Machine-learning estimates, not calculations

Formula, Theory, Remark, Result
tetragonal CoPt(101) on an orthorhombic scandium digermanide (021) substrate, estimated r2SCAN+rVV10, -, work of interfacial separation 2.98 J/m2
barium oxide (001)/strontium(001) interface, estimated r2SCAN+rVV10, this method failed a lab check: a work of adhesion's change between two substrates, work of separation (WoS) 0.57 J/m2
Pm-3m ScAl3(111) on P63/mmc Nb2GaC(0001), estimated r2SCAN+rVV10, -, work of interfacial separation 3.86 J/m2
Pm-3m CsBr(110) on P2/c InTaO4(110), estimated r2SCAN+rVV10, -, work of interfacial separation 0.47 J/m2
tetragonal CaGeN2(001) on an orthorhombic strontium zirconate (010) substrate, estimated r2SCAN+rVV10, -, work of interfacial separation 1.66 J/m2
cubic CoGa(110) on a monoclinic barium bismuthate (111) substrate, estimated r2SCAN+rVV10, this method failed a lab check: work of separation, work of interfacial separation 1.95 J/m2
cubic YbPd(111) on a cubic germanium(111) substrate, estimated r2SCAN+rVV10, this method failed a lab check: work of separation, work of interfacial separation 2.47 J/m2
Pm-3m LaPd3(110) on Fd-3m PrMg2(110), estimated r2SCAN+rVV10, -, work of interfacial separation 3.1 J/m2
cubic BaNbO3(110) on a cubic MgAu(111) substrate, estimated r2SCAN+rVV10, -, work of interfacial separation 1.2 J/m2
cubic Mo3Ge(111) on a monoclinic Pt6Si5(001) substrate, estimated r2SCAN+rVV10, -, work of interfacial separation 4.29 J/m2
hexagonal Pt2Si3(0001) on a tetragonal Nb3B2(110) substrate, estimated r2SCAN+rVV10, -, work of interfacial separation 4.17 J/m2
P4/nmm Ta2Se(001) on C2/m In2Si2O7(110), estimated r2SCAN+rVV10, this method failed a lab check: work of separation, work of interfacial separation 0.56 J/m2
hexagonal magnesium diboride (10-10) on a hexagonal Mo2GaC(10-12) substrate, estimated r2SCAN+rVV10, -, work of interfacial separation 4.3 J/m2
orthorhombic Cu2HgSiS4(010) on an orthorhombic zinc silicon nitride (100) substrate, estimated r2SCAN+rVV10, -, work of interfacial separation 0.96 J/m2
Pnma Pt2Ge3(100) on Fm-3m K2PtCl6(111), estimated r2SCAN+rVV10, this method failed a lab check: work of separation, work of interfacial separation 0.84 J/m2
Fm-3m Ir(100) on Pm-3n Cr3Si(110), estimated r2SCAN+rVV10, -, work of interfacial separation 6.26 J/m2
tetragonal Mo3B2(100) on a cubic vanadium nitride (100) substrate, estimated r2SCAN+rVV10, -, work of interfacial separation 3.23 J/m2
cubic TbHg(100) on a trigonal tellurium(10-10) substrate, estimated r2SCAN+rVV10, this method failed a lab check: work of separation, work of interfacial separation 3.03 J/m2
β-gallia-structured alumina(100)/iron(110) interface, estimated r2SCAN+rVV10, this method failed a lab check: a work of adhesion's change between two substrates, work of separation (WoS) 1.01 J/m2
cubic ScPt(110) on an orthorhombic lanthanum chromite (001) substrate, estimated r2SCAN+rVV10, this method failed a lab check: work of separation, work of interfacial separation 2.74 J/m2
orthorhombic barium hydride (001) on a cubic lanthanum phosphide (100) substrate, estimated r2SCAN+rVV10, -, work of interfacial separation 0.75 J/m2
cubic LuPd(110) on a cubic praseodymium dihydride (111) substrate, estimated r2SCAN+rVV10, -, work of interfacial separation 1.54 J/m2
R-3m PtTe(0001) on P213 CoSi(111), estimated r2SCAN+rVV10, -, work of interfacial separation 1.79 J/m2
Fm-3m HoAs(100) on Pm-3m ZrRh3(111), estimated r2SCAN+rVV10, -, work of interfacial separation 2.63 J/m2
hexagonal beryllium(10-10) on a cubic indium antimonide (110) substrate, estimated r2SCAN+rVV10, this method failed a lab check: work of separation, work of interfacial separation 1.15 J/m2
Fm-3m Pd(110) on Cmm2 V2MoO8(010), estimated r2SCAN+rVV10, this method failed a lab check: work of separation, work of interfacial separation 1.69 J/m2
P63/mmc VP(10-10) on F-43m ScPtSb(100), estimated r2SCAN+rVV10, this method failed a lab check: work of separation, work of interfacial separation 2.13 J/m2
cubic lanthanum bismuthide (100) on a cubic trimolybdenum silicide (110) substrate, estimated r2SCAN+rVV10, -, work of interfacial separation 2.19 J/m2
P63/mmc Zr(0001) on P63/mmc Na3P(10-10), estimated r2SCAN+rVV10, this method failed a lab check: work of separation, work of interfacial separation 1.21 J/m2
I4/mmm SrGa4(103) on Pnma BaCeO3(010), estimated r2SCAN+rVV10, this method failed a lab check: work of separation, work of interfacial separation 1.13 J/m2
cubic SmRh(100) on a hexagonal technetium(10-11) substrate, estimated r2SCAN+rVV10, -, work of interfacial separation 4.49 J/m2
Fm-3m Al(100) on P4/mmm Sr2Nb5O9(001), estimated r2SCAN+rVV10, -, work of interfacial separation 1.06 J/m2